B2Ir5Mg2Zr (P4/mbm, no. 127), neutral Zr-site vacancy, Zr-rich regime; ML-r2SCAN; defect formation enthalpy ΔH_f 4.6 eV